Surrogate-model predictions (not first-principles results):

We ran ML-hybrid DFT (HSE06) on Cs3SbH2 (Pnma) and found that its estimated band gap is 2.03 eV.

We ran ML-DFT (r2SCAN) on Ca2CrVO6 (P21/c) and found that its bulk modulus is 191 GPa.

We ran ML-r2SCAN+rVV10 with HSE06 band edges on Ni3Se2(10-11)/Cu2WS4(001) (remark: this method failed a lab check) and found that its electron barrier is 0.59 eV.

When a vacancy on the Te sublattice (V_Te) in BaCa2In2OTe4 (P-6m2, No. 187) (in the growth limit that most favours this defect) is calculated with ML-r2SCAN+rVV10 with HSE06 band edges (remark: further charges may be stable), the formation energy with Fermi level in mid gap is 1.30 eV.

When Hf6In5Zn (Cmmm, No. 65) is calculated with ML-DFT (r2SCAN), the plasma frequency is 4.26 eV.

We ran ML-hybrid DFT (HSE06) on an interstitial Pd atom (Pd_i) in beta-BeO (remark: further charges may be stable) and found that its transition level above valence band (+1/0) is 4.50 eV.

When amorphous B2O3-Al2O3 (50 mol% Al2O3, balance B2O3) is calculated with ML-r2SCAN+rVV10 (remark: a learned potential made the glass), the Young's modulus is 87 GPa.

We ran ML-HSE06+SOC on the ZnTe/Mg0.375Cd0.625Te heterojunction on CdTe(001) (remark: this method failed a lab check) and found that its hole barrier from the first layer into the second is 0.45 eV.

When Pd2Ta6Zn(001) (I4/mmm, No. 139) is calculated with ML-DFT (r2SCAN), the work function is 4.31 eV.

When Cs2O12U3W (C2/m, No. 12) is calculated with ML-r2SCAN+U (remark: without LO-TO splitting), the top optical phonon is 866 cm⁻¹.

When ClHoO5Te2 (P21, No. 4) is calculated with ML-r2SCAN+rVV10, the mean electron mass is 1.39 electron masses.

When RaMoO4 (I41/a) is calculated with ML-DFT (r2SCAN), the bulk modulus is 59 GPa.

We ran ML-r2SCAN+rVV10 on Mn3Pd4Sb (P42, No. 77) and found that its shear modulus is 42.7 GPa.

When amorphous Si55Ga14Se31 is calculated with an ML model of a learned potential, the density is 3.81 g/cm³.

When Cs3S3Si (C2/m, No. 12) is calculated with ML-r2SCAN+rVV10, the mean electron mass is 0.73 electron masses.

We ran ML-r2SCAN with hybrid band edges on amorphous Al0.8Sc0.2O1.29N0.14 on GaN (remark: a learned potential made the glass; this method failed a lab check) and found that its electron barrier is 2.28 eV.

When Ag(111) deposited on PbF2(110) is calculated with ML-r2SCAN+rVV10 with HSE06 band edges, the electron barrier is 2.47 eV.

We ran ML-DFT (r2SCAN) on La2Nb9O27Y (C2/m, No. 12) (remark: without LO-TO splitting) and found that its top optical phonon is 920 cm⁻¹.

When CuBr(110) on Ca2Si(001) is calculated with ML-r2SCAN+rVV10 with HSE06 band edges, the valence offset (film less substrate) is -1.36 eV.

We ran ML-r2SCAN on a learned potential's paths on Ca migration by the interstitial mechanism in CaSc (Pnma) (path: the easiest) and found that its migration barrier is 0.14 eV.

When Cu2PdSc6(103) (Immm, No. 71) is calculated with ML-DFT (r2SCAN), the work function is 3.41 eV.

We ran ML-DFT (r2SCAN) on Cr3GaN(10-1) (P21/m, No. 11) and found that its work function is 4.26 eV.

We ran ML-DFT (r2SCAN) on a dilute Ru solute in Ti (Fd-3m) and found that its heat of solution from its element is -0.85 eV.

When O4RuSb (Pna21, No. 33) is calculated with ML-r2SCAN+rVV10, the energy of formation is -1.33 eV per atom.

We ran ML-r2SCAN and r2SCAN+rVV10 on Pt2S6Ti (Amm2, No. 38) and found that its electronic permittivity is 11.6.

We ran ML-r2SCAN with hybrid band edges on amorphous Ge0.6Hf0.4O2 on GaN (remark: a learned potential made the glass; this method failed a lab check) and found that its electron barrier is 1.47 eV.

When the iron–silver anti-site defect pair in Ag2Fe (Fm-3m, No. 225) (charge: 0) is calculated with ML-DFT (r2SCAN), the energy to exchange two nearby atoms is 0.29 eV.

When the AlGaN2(0001)/TiGa3 interface is calculated with ML-DFT (r2SCAN), the interface energy is 0.75 J/m².

When Ba2IrO6Sc (I4mm, No. 107) is calculated with ML-DFT (r2SCAN), the estimated band gap is 0.00 eV.

We ran ML-DFT (r2SCAN) on CaGa10O16 (R3m, No. 160) and found that its estimated band gap is 2.82 eV.

We ran ML-DFT (r2SCAN) on F7PaRb2(001) (C2/c, No. 15) (from the bulk band edges) and found that its ionization potential is 8.70 eV.

When AuSn(10-11) deposited on Cu(100) is calculated with ML-r2SCAN+rVV10 (remark: this method failed a lab check), the work of separation is 2.37 J/m².